# Output of a DFT surrogate for possibly hypothetical materials (not calculations)

| Crystal | Space group | System | Theory | Remark | Result |
|---|---|---|---|---|---|
| trigonal Rb3NdV2O8 | No. 164 | (10-11) surface plane, from the bulk band edges | ML-HSE06 | 4f levels left out | EA 1.25 eV |
| tetragonal CsIO4 (cesium periodate) | No. 88 | - | ML-r²SCAN | - | linear birefringence 0.006 |
| cubic Cs2NaLuCl6 | No. 225 | - | ML-r2SCAN+SOC | - | spin-splitting energy ΔE (CB) 0.0 meV |
| hexagonal Sc4AgMnN2 | No. 187 | - | ML-r²SCAN | - | B/G ratio 1.76 |
| tetragonal K2MgSnSe4 | No. 121 | - | ML-HSE06 | - | estimated smallest same-k valence-to-conduction gap with SOC 2.93 eV |
| CaCuSbSe3 | P21/m | - | ML-r2SCAN+rVV10 and r2SCAN | - | electron polaron binding energy 30 meV |
| ScCo(CN)6 | P63/mmc | - | ML-r²SCAN | - | vibrational contribution to the free energy at 50 K 112.2 meV atom⁻¹ |
| rhombohedral LaTi4Nb3Se10 | No. 166 | - | ML-r²SCAN | - | imaginary part of the interband dielectric function at 1.5 eV 12.3 |